Surrogate-model predictions

| Formula | Symmetry | Case | Method | Remark | Result |
|---|---|---|---|---|---|
| wurtzite AlN | P63mc | nearest-neighbour pair of Sn substituting for Al and Ge at a site normally held by Al | ML-predicted HSE06 | shallow levels aren't counted | (0/-2) level measured from the valence band maximum 4.92 eV |
| wurtzite GaN | - | Te on N's site next to interstitial F | ML-HSE06 | shallow levels aren't counted | +1/0 charge-state transition energy above the VBM 0.82 eV |
| polar orthorhombic HfO2 | - | nearest-neighbour pair of Ti substituting for Hf and interstitial Cr | ML-estimated HSE06 | shallow levels aren't counted | thermodynamic 0/-1 level above the valence band 4.14 eV |
| α-Al2O3 | - | complex of As in place of one O atom and substitutional Mo on the Al sublattice | surrogate HSE06 | shallow levels aren't counted | energy of the +6/+5 transition above the valence band top 0.53 eV |
| monoclinic ZrO2 | P21/c | extra, interstitial Ni atom beside Si in place of one Zr atom | ML-HSE06 | shallow levels aren't counted | (+3/+2) level measured from the valence band maximum 1.07 eV |
| rutile TiO2 | P42/mnm | complex of an extra, interstitial Cr atom and a H interstitial | surrogate HSE06 | shallow levels aren't counted | position of the +3/+2 level above the VBM 2.35 eV |
| fluorite CeO2 | - | aluminum on the cerium site next to a zirconium atom occupying a cerium site | estimated HSE06 | shallow levels aren't counted | thermodynamic charge transition level (+2/+1) from the valence band 0.75 eV |
| 4H-SiC | - | Be on C's site next to Bi on C's site | surrogate HSE06 | shallow levels aren't counted | transition level above valence band (0/-1) 1.49 eV |
| ZB InP | - | Ga occupying one P site next to P substituting for In | ML-HSE06 | shallow levels aren't counted | (+1/0) level measured from the valence band maximum 0.53 eV |
| diamond | - | Pt_C-O_i pair | estimated HSE06 | shallow levels aren't counted | thermodynamic charge transition level (-1/-2) from the valence band 4.43 eV |
| SiGe, ordered as zinc blende (the real alloy is random) | - | C on the Si site beside As replacing a Ge atom | surrogate HSE06 | shallow levels aren't counted | transition level for +1/0 relative to the VBM 0.71 eV |
| CaF2 | Fm-3m | S on F's site next to Y on Ca's site | ML-predicted HSE06 | shallow levels aren't counted | transition level above valence band (+1/0) 3.81 eV |